Estimates from a network trained on simulations for materials that may not exist (not calculations):

compound; space group; theory; remark; result
TaIr3(110) [Pm-3m]/SnO2(110) [P42/mnm]; -; ML-r2SCAN+rVV10 with HSE06 band edges; this method failed a lab check; n-type barrier height -0.2 eV
KNa2HgBi; R3m; ML-DD-RSH-CAM with spin-orbit coupling; -; predicted bandgap energy 0.5 eV
amorphous Sb20Ge20Se60; -; ML-r2SCAN+D3; a learned potential made the glass; predicted Eg (without band tails) 1.6 eV
junction between Y0.5La0.5InO3 and KTaO3 on BaSnO3(001); -; an ML model of a dielectric-dependent hybrid + spin-orbit coupling; this method failed a lab check; band offset VBM(first layer) − VBM(second layer) -0.1 eV